Machine-learning estimates, not calculations

* 4H-SiC, defect pair of titanium substituting for silicon and nickel at an interstitial site: ML-predicted HSE binding energy (positive if they attract) (Ti_Si(0) + Ni_i(0) → Ti_Si–Ni_i(0)) 0.55 eV
* rutile SnO2, defect pair of zinc substituting for tin and carbon at an interstitial site: estimated HSE binding energy (positive if they attract) (Fermi level at the conduction band's bottom) 2.56 eV
* ZnSe, defect pair of carbon substituting for zinc and copper at an interstitial site: surrogate HSE binding energy (positive if they attract) (C_Zn(-2) + Cu_i(+1) → C_Zn–Cu_i(-1)) 1.98 eV
* wurtzite GaN [P63mc], Cl on N's site next to Mo on Ga's site: surrogate HSE binding energy (positive if they attract) (Cl_N(+2) + Mo_Ga(+1) → Cl_N–Mo_Ga(+3)) -0.77 eV
* hafnon (HfSiO4), defect pair of arsenic substituting for oxygen and arsenic substituting for silicon: ML-predicted HSE binding energy (positive if they attract) (As_O(-1) + As_Si(+1) → As_O–As_Si(0)) 1.65 eV
* CaF2 [Fm-3m, #225], defect pair of niobium substituting for calcium and a fluorine self-interstitial: ML-HSE (remark: shallow levels aren't counted) transition level below conduction band (0/-1) 1.72 eV
* HfZrO4 [Pc, #7], defect pair of silicon substituting for hafnium and zinc substituting for hafnium, an ordered alloy: ML-estimated HSE binding energy (positive if they attract) (Si_Hf(0) + Zn_Hf(-2) → Si_Hf–Zn_Hf(-2)) 0.67 eV
* m-ZrO2, defect pair of carbon substituting for oxygen and phosphorus substituting for zirconium: surrogate HSE binding energy (positive if they attract) (C_O(-2) + P_Zr(-1) → C_O–P_Zr(-3)) 0.73 eV